1. amorphous Ba48Si40B7Ge5 oxide: ML-r2SCAN+rVV10 (remark: a learned potential made the glass) E-modulus 48.7 GPa